- RuV (space group #123): ML-r²SCAN C13 198 GPa